Surrogate-model predictions for possibly hypothetical materials (not simulated directly):

ML-r2SCAN predicts that CaBi$_2$RuO$_6$ (calcium bismuth ruthenium oxide) in C2, monoclinic has an electronic polarisability of 22.9 Å³ per formula unit.